# Values estimated by a neural network (not simulated directly)

ML-r2SCAN+rVV10 with HSE06 band edges run on Au(001) on LaAlO3(11−20) (rhombohedral perovskite structure) finished: electron Schottky barrier = 2.0 eV